Formula	Symmetry	Theory	Remark	Highest-frequency Γ mode without LO–TO splitting [1/cm]
Sr₃Ag₃Au₈	Immm	ML-r²SCAN	without LO-TO splitting	171
LiBe₂BS₄	I4̄	ML-r²SCANh	without LO-TO splitting	691
LiScSe₂	P3̄m1	ML-r²SCANh	without LO-TO splitting	326
CrBr₂Cl	C2/m	ML-r²SCAN+U+rVV10	without LO-TO splitting	335
SmReO₅	I4̄	ML-PBE0	without LO-TO splitting	1010
Al₂GaFe₂SiGeMo₂	P3m1	ML-r²SCAN	without LO-TO splitting	401
CaSbO₃	R3̄m	ML-PBEsol+U	without LO-TO splitting	694
Rb₂NaAgF₆	I4/mmm	ML-r²SCAN+U	without LO-TO splitting	535
NdSc3O6	Ia-3	ML-PBE0	without LO-TO splitting	658
Mn(BF₄)₂	Pnma	ML-r²SCAN+U	without LO-TO splitting	1245
Sm₂O₂Te	P6̄2m	ML-r²SCAN	without LO-TO splitting	492
K₄In₂O₅	P2₁/c	ML-r²SCANh	without LO-TO splitting	638